Rough figures, taken from calculations and perturbed at random

Formula & Symmetry & Case & Theory & Remark & Result \\
\hline
β-Ga$_2$O$_3$ & - & defect pair of interstitial H and a S substitutional on O (H$_\text{i}$–S$_\text{O}$) & approximate HSE06 hybrid DFT & - & binding energy (positive if they attract) (S_O(0) + H_i(+1) → S_O–H_i(+1)) -0.06 eV \\
4H-SiC & P63mc & interstitial H next to interstitial O & approximate HSE06 hybrid DFT & - & binding energy (positive if they attract) (H_i(+1) + O_i(0) → H_i–O_i(+1)) 2.33 eV \\
alpha-quartz SiO$_2$ & P3$_2$21, no. 154 & defect pair of a Sn substitutional on Si and a S substitutional on O (Sn$_\text{Si}$–S$_\text{O}$) & approximate HSE06 hybrid DFT & the host may rearrange around S_O–Sn_Si(-1) & binding energy (positive if they attract) (Fermi level at the conduction band's bottom) 1.25 eV \\
2H-MoS2 & P63/mmc & O on S's site next to P on S's site & approximate HSE06 hybrid DFT & - & binding energy (positive if they attract) (Fermi level at the valence band's top) 0.18 eV \\